Machine-learning estimates, not calculations

Compound, Method, Remark, W_sep [J/m²]
orthorhombic CrB(010) on a tetragonal WSi2(001) substrate, surrogate r2SCAN+rVV10, -, 4.76
B2 HoMg(100) on an orthorhombic AlGaN2(110) [wurtzite (10-10)] substrate, surrogate r2SCAN+rVV10, this method failed a lab check: work of separation, 2.9
orthorhombic TlF(100) on a cubic SiGe(110) substrate, surrogate r2SCAN+rVV10, -, 0.37
TiSi2(001) [Cmcm] on an orthorhombic PdGe(101) substrate, surrogate r2SCAN+rVV10, -, 2.4
cubic YbHg(110) on a cubic Nb3Al2C(110) substrate, surrogate r2SCAN+rVV10, -, 2.38
antifluorite K2Te(111) on a cubic BaZrO3(100) substrate, surrogate r2SCAN+rVV10, -, 0.51
hexagonal MnAs(10-10) on a hexagonal V2AlC(0001) substrate, surrogate r2SCAN+rVV10, -, 3.13
Fm-3m Cu(100) on Pm-3m SrTiO3(110), surrogate r2SCAN+rVV10, this method failed a lab check: work of separation, 1.06
bcc Mo(110) on a rock-salt LaBi(100) substrate, surrogate r2SCAN+rVV10, -, 2.21
hexagonal TaB2(10-12) on a trigonal CaO2H2(0001) substrate, surrogate r2SCAN+rVV10, this method failed a lab check: work of separation, 1.04
hexagonal Co(0001) on a tetragonal SrCu2O2(100) substrate, surrogate r2SCAN+rVV10, this method failed a lab check: work of separation, 1.37
P4/mmm TiAlN2(110) [rock salt (100)] on Pnma CoB(110), surrogate r2SCAN+rVV10, -, 2.73
tetragonal Hf2Ge(112) on a cubic Ar(110) substrate, surrogate r2SCAN+rVV10, this method failed a lab check: work of separation, 0.15
C15 ScNi2(100) on a trigonal BaMg2Bi2(10-11) substrate, surrogate r2SCAN+rVV10, this method failed a lab check: work of separation, 1.66
hexagonal MoN(11-20) on a cubic SrPd2(111) substrate, surrogate r2SCAN+rVV10, -, 2.54
Cm ScAl3N4(010) [wurtzite (11-20)] on Cmc21 Si2N2O(100), surrogate r2SCAN+rVV10, -, 3.48